Machine-learning estimates, not calculations

1. orthorhombic rhodium(III) oxide (001) covered by CsCl-type TbZn(110): ML-estimated r2SCAN+rVV10 (remark: this method failed a lab check: work of separation) interface separation energy 4.5 J/m²
2. rutile iridium oxide (101) covered by cubic Ni3Ge(110): ML-estimated r2SCAN+rVV10 interface separation energy 3.2 J/m²